Estimates for ideal, clean interfaces

ML-r2SCAN+rVV10 gives MgCu2(100) [Fd-3m] covered by LiPb(01-12) [R-3m] a work of separation of 1.65 J/m².
ML-r2SCAN+rVV10 predicts that ZrSi(111) [Cmcm] covered by YSi(001) [Cmcm] has a work of separation of 1.94 J/m².
ML-r2SCAN+rVV10 predicts that Fd-3m LuRh2(110) on Pnma TiSi(110) has a work of separation of 4.55 J/m².
ML-r2SCAN+rVV10 gives the Ru(0001)/Na2O(111) interface (remark: this method failed a lab check: a work of adhesion's change between two substrates) a work of separation of 0.76 J/m².
ML-r2SCAN+rVV10 gives the Nb(110)/Mo5Si3(101) interface (remark: this method has passed no lab check, and failed one on pairs that react) a work of separation of 4.46 J/m².
ML-r2SCAN+rVV10 predicts that CaPdF6(01-12) [R-3] covered by Ba5Ta4O15(0001) [P-3m1] has a work of separation of 0.55 J/m².
ML-r2SCAN+rVV10 gives K2SiF6(110) [Fm-3m] covered by PtSn(10-10) [P63/mmc] (remark: this method failed a lab check: work of separation) a work of separation of 0.31 J/m².
ML-r2SCAN+rVV10 predicts that Li3PO4(100) [Pnma] covered by IrO2(110) [P42/mnm] (remark: this method failed a lab check: work of separation) has a work of separation of 1.23 J/m².
ML-r2SCAN+rVV10 gives Re(0001) on Hf-ended SrHfO3(101) (orthorhombic perovskite structure) (remark: this method failed a lab check: a work of adhesion's change between two substrates) a work of separation of 1.52 J/m².
ML-r2SCAN+rVV10 gives the La(111)/BeO(10−10) interface (remark: this method failed a lab check: a work of adhesion's change between two substrates) a work of separation of 0.85 J/m².
ML-r2SCAN+rVV10 predicts that InP(111)A [F-43m] covered by WN(0001) [P-6m2] (remark: this method failed a lab check: work of separation) has a work of separation of 3.8 J/m².
ML-r2SCAN+rVV10 predicts that Sn(110) [I41/amd] covered by WN(10-12) [P-6m2] has a work of separation of 2.75 J/m².
ML-r2SCAN+rVV10 predicts that HfGeTe4(010) [Cmc21] covered by ZnGeP2(110) [I-42d] has a work of separation of 0.36 J/m².
ML-r2SCAN+rVV10 predicts that CuCrO2(1-102) [R-3m] covered by YNi2(110) [Fd-3m] (remark: this method failed a lab check: work of separation) has a work of separation of 2.17 J/m².
ML-r2SCAN+rVV10 predicts that Mo3Te4(01-12) [R-3] covered by ScB12(110) [Fm-3m] has a work of separation of 1.38 J/m².
ML-r2SCAN+rVV10 gives the Hf(0001)/Nb2C(0001) interface (remark: this method has passed no lab check, and failed one on pairs that react) a work of separation of 4.57 J/m².